Estimates for ideal, clean interfaces

According to ML-r2SCAN+rVV10, Co₃O₄ (100)/Ba₂MgWO₆ (100) has a work of separation of 2.41 J/m².
At the ML-r2SCAN+rVV10 level, TiSi₂ (001) [Fddd]/TiIr₃ (111) shows a work of separation of 5.3 J/m².